Estimates, from a fitted model

For each compound: ML-estimated Debye temperature [K]; ML-estimated thermal conductivity λ [W/(cm K)]; ML-estimated melting point [kelvin]
Tb₂Fe₃Ge₅ | 320 0.0321 1415
TiAu₃ | 220 0.222 1559
LaGa₁.₉₉In₀.₀₁Ir₃ | 330 0.159 2120
LiFeSi | 470 0.072 1281
B₄Ir₄Sm | 330 0.103 2075
CsNO₂ (caesium nitrite) | 150 0.0120 591
Mo₀.₉₄Te₀.₀₆ | 380 0.368 2455
KCr₂As₂ | 230 0.065 1350
Rb₆Tl₂As₃ | 130 0.0064 836
Co₀.₀₈₅Ni₀.₇₆₅V₂Se₄ | 270 0.0230 1298
Co(GeP)₃ | 470 0.054 1063
CdOs₄As₁₂ | 340 0.0422 1522
Co₀.₀₄Fe₀.₉₆Te₀.₉₂ | 190 0.0268 1178
RuS₂.₇F₀.₃ | 450 0.074 1374
P-3m1 Ir₀.₈₃Au₀.₁₇S₂ | 270 0.101 1480
LiAl₀.₃₇Zn₀.₆₃ | 400 0.52 791